ML estimates (not simulated directly):

We ran ML-r2SCAN+rVV10 on RbAlTe2 (C2/c) and found that its shear modulus is 8 GPa.
We ran ML-r2SCAN+rVV10 on Bi₂Se₉ (No. 2) and found that its electron effective mass is 0.5 m_e.
When Sr6Li3Np2CdFe2O20 (R-3c) is calculated with ML-r2SCAN+U, the shear modulus is 52 GPa.
We ran ML-r2SCAN+rVV10 on Ge₁₆H₂₆O₂Re₂ (No. 2) and found that its effective mass of holes is 3.2 m_e.
We ran ML-r2SCAN+rVV10 on Rb2Ag2NpSe4 (P1) (at 300 K) and found that its isotopically pure lattice thermal conductivity is 0.7 W/(m K).
When LiZnBO3 (P-1) is calculated with ML-HSE, the estimated Eg is 5.5 eV.
We ran ML-r²SCAN on a (011̄1) slab of Sr₂O₂(O₂) (No. 164) and found that its ionisation energy is 4.0 eV.
When Ni₃Al₄O₉ (No. 12) is calculated with ML-r2SCAN0 (remark: without LO-TO splitting), the top zone-centre optical mode is 833 cm-1.